Machine-learning estimates, not calculations

estimated r2SCAN+rVV10 run on P-62m CaP(10-10) on P21/c SrNb2O6(010) finished: work of separation = 1.2 J/m²
estimated r2SCAN+rVV10 run on tetragonal FeNi(101) deposited on tetragonal HfH2(101) finished: work of separation = 3.2 J/m²
estimated r2SCAN+rVV10 run on hexagonal Tc(10-11) deposited on B27-TiB(101) finished: work of separation = 5.06 J/m²
estimated r2SCAN+rVV10 run on tetragonal Ba2TiSi2O8(100) deposited on rhombohedral Ga2O3(0001) finished: work of separation = 1.25 J/m²
estimated r2SCAN+rVV10 run on Pm-3m BaZrO3(110) on P4/nmm NdOCl(001) finished: work of separation = 0.87 J/m²
estimated r2SCAN+rVV10 run on hexagonal YGa2(10-11) deposited on orthorhombic ScAlO3(100) (remark: this method failed a lab check: work of separation) finished: work of separation = 1.35 J/m²
estimated r2SCAN+rVV10 run on P-6m2 ZrTe(10-11) on F-43m NiMnSb(111) finished: work of separation = 2.57 J/m²
estimated r2SCAN+rVV10 run on Fm-3m LaSe(100) on Fd-3m Co3O4(100) (remark: this method failed a lab check: work of separation) finished: work of separation = 3.91 J/m²
estimated r2SCAN+rVV10 run on monoclinic Nb6C5(11-1) deposited on cubic C(100) (remark: this method failed a lab check: work of separation) finished: work of separation = 3.71 J/m²
estimated r2SCAN+rVV10 run on rhombohedral MoB2(10-14) deposited on hexagonal AuSn(0001) finished: work of separation = 2.21 J/m²
estimated r2SCAN+rVV10 run on pyrite-type CuS2(110) deposited on orthorhombic CaZrO3(100) (remark: this method failed a lab check: work of separation) finished: work of separation = 1.15 J/m²
estimated r2SCAN+rVV10 run on orthorhombic Ir2Si(001) deposited on monazite NdPO4(010) (remark: this method failed a lab check: work of separation) finished: work of separation = 0.83 J/m²
estimated r2SCAN+rVV10 run on Pnma Ru2Si(010) on Fd-3m LaRh2(110) finished: work of separation = 3.98 J/m²
estimated r2SCAN+rVV10 run on orthorhombic SrNb6O16(010) deposited on tetragonal Tb2O2Te(102) finished: work of separation = 1.72 J/m²
estimated r2SCAN+rVV10 run on tetragonal Ti5Si4(001) deposited on orthorhombic SrZnO2(101) (remark: this method failed a lab check: work of separation) finished: work of separation = 2.41 J/m²
estimated r2SCAN+rVV10 run on bcc Nb(100) deposited on tetragonal BaTiO3(100) (remark: this method failed a lab check: work of separation) finished: work of separation = 2.93 J/m²